Values estimated by a neural network for known or invented materials (not simulated directly)

Formula & Space group & Case & Functional & Ionization potential [eV] \\
\hline
BeP2N4 & R-3 & (0001) surface, from the bulk band edges & ML-r²SCAN & 6.83 \\
Na3LaSb2(01-12) surface & #164 & from the bulk band edges & ML-HSE & 3.56 \\
Bi12TiO20(100) surface & #34 & from the bulk band edges & ML-r²SCAN & 5.57 \\
Mg3TiZr2N6 & C2/m & (512) surface, from the bulk band edges & ML-HSE & 4.64 \\
Sr3Ca3AlBN6(111) surface & #64 & from the bulk band edges & ML-HSE & 2.52 \\
Cs3(HTeO4)(TeO4) & #11 & (100) slab, from the bulk band edges & ML-r²SCAN & 5.71 \\
Ba2YSbO6(110) surface & #225 & from the bulk band edges & ML-r²SCAN & 6.14 \\
chalcomenite (CuSeO3·2H2O) & - & (001) slab, from the bulk band edges & ML-r²SCAN & 6.32 \\
LaAlO3(001) surface & #11 & from the bulk band edges & ML-HSE & 6.80 \\
RbYSe2(01-12) surface & #166 & from the bulk band edges & ML-r2SCAN+rVV10 & 4.80 \\
Mg2NiO3(10-12) surface & #164 & from the bulk band edges & ML-r²SCAN & 4.92 \\
La3MnInSe7(20-21) surface & #173 & from the bulk band edges & ML-HSE & 5.68 \\